Estimated by a model fitted to DFT

When cubic MgAg(100) on a tetragonal TiAl3(101) substrate is calculated with ML-r²SCAN+rVV10, the W_sep is 2.5 J/m².
We ran ML-r²SCAN+rVV10 on calcium hexaboride-structured YB6(111) covered by Ir(111) (remark: this method has passed no lab check, and failed one on pairs that react) and found that its W_sep is 3.5 J/m².
When orthorhombic Rh2O3(100) on a cubic Ar(100) substrate is calculated with ML-r²SCAN+rVV10, the W_sep is 0.3 J/m².
When tetragonal CuMnAs(100) on a cubic TiIr3(100) substrate is calculated with ML-r²SCAN+rVV10, the W_sep is 4.1 J/m².
When cubic CoGa(111) on a hexagonal Ta2GaC(0001) substrate is calculated with ML-r²SCAN+rVV10, the W_sep is 5.1 J/m².
When L10 MnPt(001) on a Ruddlesden-Popper Ba2ZrS4(001) substrate is calculated with ML-r²SCAN+rVV10 (remark: this method failed a lab check: work of separation), the W_sep is 1.2 J/m².
We ran ML-r²SCAN+rVV10 on Pmmn TaNi3(001) on Pnnm CuSe2(001) and found that its W_sep is 2.9 J/m².
When tetragonal FePt(001) on a cubic SrN2O6(100) substrate is calculated with ML-r²SCAN+rVV10 (remark: this method failed a lab check: work of separation), the W_sep is 3.8 J/m².
When orthorhombic PdSi(101) on a tetragonal BPO4(100) substrate is calculated with ML-r²SCAN+rVV10 (remark: this method failed a lab check: work of separation), the W_sep is 0.4 J/m².
When Fm-3m Ag(100) on Ia-3 In2O3(100) is calculated with ML-r²SCAN+rVV10 (remark: this method failed a lab check: work of separation), the W_sep is 1.2 J/m².
We ran ML-r²SCAN+rVV10 on Li(110) on Sr-ended SrVO3(001) (cubic perovskite structure) (remark: this method has passed no lab check, and failed one on pairs that react) and found that its W_sep is 0.9 J/m².
We ran ML-r²SCAN+rVV10 on Cmcm Pd3S(001) on C2/m Nb6C5(110) and found that its W_sep is 3.3 J/m².